Machine-learning estimates, not calculations

Compound & Space group & Case & Functional & Remark & Result \\
\hline
ferroelectric orthorhombic HfO2 & - & complex of O substituting for Hf and Zr in place of one Hf atom & ML-estimated HSE06 & shallow levels aren't counted & E_C − ε(-4/-5) 0.71 eV \\
alpha-quartz SiO2 & - & Hf on the Si site next to I substituting for O & ML-estimated HSE06 & shallow levels aren't counted & transition level below conduction band (-1/-2) 0.16 eV \\
wurtzite AlN & - & Nb_Al substitution next to a titanium atom occupying an aluminum site & estimated HSE06 & shallow levels aren't counted & E_C − ε(-1/-2) 0.03 eV \\
argutite (GeO2) & - & Al on Ge's site next to Ti on Ge's site & ML-estimated HSE06 & shallow levels aren't counted & charge transition level (0/-1) below the conduction band minimum 3.46 eV \\
2H-WS2 & P63/mmc & 1NN complex of an empty S lattice site with Be substituting for W & ML-predicted HSE06 & shallow levels aren't counted & depth of the -2/-3 level below the CBM 0.38 eV \\
β-Si3N4 & P63/m & cadmium atom occupying a silicon site paired with a vacancy on the silicon site & ML-predicted HSE06 & shallow levels aren't counted & -1/-2 level below the conduction band minimum 3.84 eV \\
beta-Ga2O3 & - & extra Fe atom between lattice sites paired with interstitial Li at nearest-neighbour distance & ML-predicted HSE06 & shallow levels aren't counted & +3/+2 level below the conduction band minimum 2.41 eV \\
wurtzite BeO & - & scandium on the beryllium site next to silicon replacing a beryllium atom & ML-predicted HSE06 & shallow levels aren't counted & depth of the +1/-1 level below the CBM 2.22 eV \\